Crystal & Space group & Method & Modulus of rigidity [GPa] \\
\hline
Ba$_4$Zr$_3$TiO$_{12}$ & #160 & ML-DFT-r2SCAN & 84 \\
Gd$_4$Mn$_2$VB$_4$N$_6$ & #187 & ML-DFT-r2SCAN & 127 \\